Estimated by a model fitted to DFT

ML-predicted HSE06 run on fluorite CeO2, I in place of one O atom beside a Ca atom occupying a Ce site finished: defect-pair binding energy for Ca_Ce(+1) + I_O(+4) → Ca_Ce–I_O(+5) = 1.82 eV
ML-HSE06 run on wurtzite GaN, titanium atom occupying a gallium site next to yttrium replacing a gallium atom finished: energy gain upon Ti_Ga(0) + Y_Ga(0) → Ti_Ga–Y_Ga(0) = 0.14 eV
ML-predicted r2SCAN run on diamond, +2 state of Hf interstitial finished: migration enthalpy = 3.37 eV
estimated HSE06 run on zinc-blende GaAs [F-43m], Al on Ga's site next to interstitial Li finished: Fermi-level-dependent binding energy at the valence band's top = -0.06 eV
ML-estimated HSE06 run on monoclinic HfO2, As atom occupying an O site beside Al on the Hf site (remark: shallow levels aren't counted) finished: charge transition level (+6/+4) below the conduction band minimum = 4.73 eV
surrogate r2SCAN run on HfSiO4 [I41/amd], interstitial As in charge state +1, zircon-type finished: long-range migration barrier = 0.7 eV
ML-predicted HSE06 run on quartz-type GeO2, Al_Ge-Mg_Ge complex finished: binding energy of the pair in charge state +2 = 1.37 eV
ML-estimated HSE06 run on bixbyite In2O3, Al on In's site next to S on O's site finished: binding energy of the complex formed via Al_In(0) + S_O(+6) → Al_In–S_O(+6) = 1.15 eV
estimated HSE06 run on BN, interstitial Cr atoms [+2], zinc-blende finished: migration barrier = 2.45 eV
estimated r2SCAN run on InGaAs2, interstitially diffusing Au in the -1 charge state, ordered zinc-blende finished: long-range migration barrier = 0.57 eV
surrogate HSE06 run on bulk 2H-MoS2, first-neighbour pair formed by C occupying one S site and La on the Mo sublattice (remark: shallow levels aren't counted) finished: thermodynamic -1/-2 level above the valence band = 1.29 eV
ML-HSE06 run on InGaZnO4 [P2/m], nearest-neighbour configuration of the P_Zn substitutional defect and one Cr atom in an interstitial position, an ordered alloy finished: binding energy (positive if they attract) (Fermi level at the conduction band's bottom) = 0.98 eV
ML-estimated r2SCAN run on germanium, Mg_Ge bound to a nearest-neighbour Ge vacancy in charge state -2 finished: kinetic barrier to long-range diffusion = 1.23 eV
estimated r2SCAN run on SiC [F-43m], Nb migration by the vacancy mechanism, 3C, on Si's site, paired with a vacancy of Si, charge +3 finished: rate-limiting migration barrier = 5.94 eV
surrogate HSE06 run on cubic Y2O3 [Ia-3], one C atom in an interstitial position and the Sc-on-Y substitution side by side finished: complex binding energy, Sc_Y(0) + C_i(0) → Sc_Y–C_i(0) = 0.48 eV
ML-HSE06 run on antiferrodistortive SrTiO3, Na_Sr-Si_O complex (remark: shallow levels aren't counted) finished: energy of the +5/+3 transition above the valence band top = 1.78 eV
surrogate HSE06 run on beta-Si3N4, Na substituting for Si and the Li_Si substitutional defect on neighbouring sites finished: Fermi-level-dependent binding energy at mid-gap = -1.1 eV
surrogate HSE06 run on zinc-blende GaP, nearest-neighbor pair of a N interstitial and Ti on the Ga site finished: complex binding energy, Ti_Ga(0) + N_i(-1) → Ti_Ga–N_i(-1) = 0.63 eV
estimated HSE06 run on alpha-quartz SiO2 [P3221], O at an interstitial site directly beside substitutional Te on the O site (remark: shallow levels aren't counted) finished: transition level below conduction band (0/-1) = 2.73 eV
ML-HSE06 run on monoclinic ZrO2, Ag_Zr-N_O pair finished: binding energy (positive if they attract) (between neutral defects) = 3.96 eV
surrogate HSE06 run on bulk 2H-WSe2, C on the W sublattice with Sn on the W sublattice as its nearest neighbour (remark: shallow levels aren't counted) finished: ε(0/-1) above the valence band maximum = 0.23 eV
ML-HSE06 run on Si-I, Pd_Si-Li_i pair (remark: shallow levels aren't counted) finished: transition level above valence band (+1/0) = 0.49 eV
ML-HSE06 run on bromellite (BeO), V_O vacancy next to a nitrogen atom at an interstitial site (remark: shallow levels aren't counted) finished: +1/0 level relative to the VBM = 5.32 eV
ML-predicted r2SCAN run on cuprite Cu2O, S atom at an interstitial site in the +2 charge state finished: migration barrier = 0.78 eV